Neural-network predictions for possibly hypothetical materials (not simulated directly):

Q: What does ML-r2SCAN with HSE06's shift give for amorphous Lu58La42 oxide (remark: a learned potential made the glass; this method failed a lab check)?
A: The predicted optical gap E_opt from Tauc extrapolation is 5.03 eV.

Task: estimate the ML-r2SCAN with HSE06's shift result for glassy 22.5Ta2O5–22.5P2O5–30.4SnO2–24.6ZrO2 (mol%) (remark: a learned potential made the glass; this method failed a lab check).
Answer: predicted optical gap E_opt from Tauc extrapolation 4.77 eV

Q: What does ML-r2SCAN with HSE06's shift give for glassy Zr0.37Al0.37Hf0.26O1.682N0.089 (remark: a learned potential made the glass; this method failed a lab check)?
A: The predicted optical gap E_opt from Tauc extrapolation is 4.64 eV.

Task: estimate the ML-r2SCAN with HSE06's shift result for glassy 41TiO2–38.6SiO2–11.4Al2O3–9La2O3 (mol%) (remark: a learned potential made the glass; this method failed a lab check).
Answer: predicted optical gap E_opt from Tauc extrapolation 4.51 eV

Task: estimate the ML-r2SCAN with HSE06's shift result for glassy Zr0.69Lu0.31O0.738N0.738 (remark: a learned potential made the glass; this method failed a lab check).
Answer: predicted optical gap E_opt from Tauc extrapolation 3.04 eV

Q: What does ML-r2SCAN with HSE06's shift give for amorphous Ge2Se55S43 (remark: a learned potential made the glass; this method failed a lab check)?
A: The predicted optical gap E_opt from Tauc extrapolation is 1.80 eV.

Q: What does ML-r2SCAN with HSE06's shift give for amorphous Sc28Te72 (remark: a learned potential made the glass; this method failed a lab check)?
A: The predicted optical gap E_opt from Tauc extrapolation is 1.12 eV.

Q: What does ML-r2SCAN with HSE06's shift give for amorphous Ag90Ti10 oxynitride with 40% N (remark: a learned potential made the glass; this method failed a lab check)?
A: The predicted optical gap E_opt from Tauc extrapolation is 1.82 eV.